Surrogate-model predictions

| Compound | Case | Functional | Remark | Result |
|---|---|---|---|---|
| m-HfO2 | complex of Be occupying one Hf site and a single Ni interstitial at nearest-neighbour separation | surrogate HSE06 | - | binding energy for Be_Hf(0) + Ni_i(+2) → Be_Hf–Ni_i(+2) 2.26 eV |
| 4H-SiC | Pt at a site normally held by C as a nearest neighbour of the Mg_Si substitutional defect | ML-estimated HSE06 | shallow levels aren't counted | depth of the +3/+2 level below the CBM 3 eV |